A fitted model's guesses for materials that may not exist (not first-principles results).

compound, theory, remark, ΔVT [V]
amorphous SiO2/HfO2 with an oxide layer of 50% W and 50% Sn, ML-DFT-r2SCAN, a learned potential made the glass; this method failed a lab check; the HfO2 is largely crystalline, -0.201